Surrogate-model predictions

With ML-predicted HSE06, we obtain for Na_{In}–Ba_{Ga} in monoclinic ZnGaInO4 [No. 10] (an ordered alloy) a binding energy (positive if they attract) (Fermi level at the valence band's top) of 1.13 eV.
With ML-estimated HSE06, we obtain for Ga on C's site next to interstitial H in 4H-SiC [P63mc] (remark: shallow levels aren't counted) a transition level below conduction band (0/-2) of 0.42 eV.
With ML-estimated HSE06, we obtain for Nb on Hf's site next to interstitial K in monoclinic HfO2 [P21/c] (remark: shallow levels aren't counted) a transition level above valence band (0/-1) of 5.65 eV.
With estimated HSE06, we obtain for In_{Ti}–Cu_{Ti} in rutile (TiO2) (remark: shallow levels aren't counted) a transition level above valence band (-1/-2) of 0.65 eV.
Calculations on Ta migration by the interstitial mechanism in Al2O3 [C2/m] (θ-phase, charge +3) with ML-estimated HSE06 yield a migration barrier of 1.75 eV.
With ML-estimated HSE06, we obtain for Si_{O}–Mg_{Zn} in wurtzite ZnO (remark: shallow levels aren't counted) a transition level above valence band (+1/0) of 1.16 eV.
With ML-estimated HSE06, we obtain for Vac_{Sc}–Mn_{Sc} in cubic Sc2O3 (remark: shallow levels aren't counted) a transition level above valence band (+1/-1) of 1.58 eV.
With ML-HSE06, we obtain for Cl_{i}–S_{N} in w-AlN a binding energy (positive if they attract) (Fermi level at the valence band's top) of -0.51 eV.
Calculations on Ca on B's site next to interstitial Cl in h-BN [P63/mmc] with surrogate HSE06 yield a binding energy (positive if they attract) (Ca_B(+1) + Cl_i(+1) → Ca_B–Cl_i(+2)) of 0.76 eV.
Calculations on Vac_{Ga}–Al_{Ga} in zinc-blende GaAs with ML-estimated HSE06 (remark: shallow levels aren't counted) yield a transition level above valence band (-2/-3) of 0.74 eV.
With ML-HSE06, we obtain for Ti on Ga's site next to Y on Ga's site in wurtzite GaN [P63mc] a binding energy (positive if they attract) (Fermi level at the conduction band's bottom) of 0.14 eV.
Calculations on Re_{In}–Mg_{Ga} in CuAu-I ordered GaInAs2 (an ordered alloy) with ML-estimated HSE06 yield a binding energy (positive if they attract) (between neutral defects) of 0.88 eV.
With ML-estimated HSE06, we obtain for the vanadium interstitial adjacent to a substitutional Be dopant in cubic diamond (C) (remark: shallow levels aren't counted) a transition level above valence band (0/-1) of 3.32 eV.
With surrogate HSE06, we obtain for Cd_{Si}–As_{O} in alpha-quartz SiO2 [No. 154] (remark: shallow levels aren't counted) a transition level below conduction band (-2/-3) of 1.78 eV.
Calculations on Ni_{Y}–Ge_{Y} in C-type Y2O3 with ML-HSE06 (remark: shallow levels aren't counted) yield a transition level below conduction band (0/-2) of 1.81 eV.
With surrogate r2SCAN, we obtain for Cr migration by the vacancy mechanism in Si [Fd-3m] (diamond-cubic, on Si's site, paired with a vacancy of Si, charge +1) a migration barrier of 1.58 eV.